Estimates for ideal, clean interfaces

tantalum nitride (11-20) [P-6m2] covered by hexagonal AlTi4N3 (0001) | ML-estimated r2SCAN+rVV10 | ideal work of separation 4.8 J m⁻²
tetragonal magnesium fluoride (110) covered by cubic neodymium monotelluride (100) | ML-estimated r2SCAN+rVV10 (remark: this method failed a lab check: work of separation) | ideal work of separation 0.7 J m⁻²
hexagonal AlTi4N3 (0001) covered by cubic ScRh3 (110) | ML-estimated r2SCAN+rVV10 | ideal work of separation 5.3 J m⁻²
cubic niobium nitride (100) covered by cubic rhodium (111) | ML-estimated r2SCAN+rVV10 | ideal work of separation 3.7 J m⁻²
cubic xenon (100) covered by hexagonal zirconium (10-10) | ML-estimated r2SCAN+rVV10 (remark: this method failed a lab check: work of separation) | ideal work of separation 0.3 J m⁻²
cubic sodium hydride (100) covered by hexagonal pentatitanium trisilicide (10-10) | ML-estimated r2SCAN+rVV10 (remark: this method failed a lab check: work of separation) | ideal work of separation 1.3 J m⁻²
nickel (001) on rock salt-type potassium chloride (110) | ML-estimated r2SCAN+rVV10 (remark: this method failed a lab check: a work of adhesion's change between two substrates) | ideal work of separation 0.6 J m⁻²
cubic zinc gallate (100) covered by tetragonal bismuth oxychloride (001) | ML-estimated r2SCAN+rVV10 | ideal work of separation 0.4 J m⁻²
trigonal silver subfluoride (10-10) covered by orthorhombic scandium monosilicide (010) | ML-estimated r2SCAN+rVV10 | ideal work of separation 2.6 J m⁻²
Pnma Ni2Si(001) on Imma Zn2SnO4(100) [spinel (110)] | ML-estimated r2SCAN+rVV10 (remark: this method failed a lab check: work of separation) | ideal work of separation 2.1 J m⁻²
tetragonal silver gallium telluride (101) covered by rhombohedral CaSnF6 (01-12) | ML-estimated r2SCAN+rVV10 | ideal work of separation 0.3 J m⁻²
cubic cadmium selenide (110) covered by orthorhombic IrGe (011) | ML-estimated r2SCAN+rVV10 (remark: this method failed a lab check: work of separation) | ideal work of separation 1.1 J m⁻²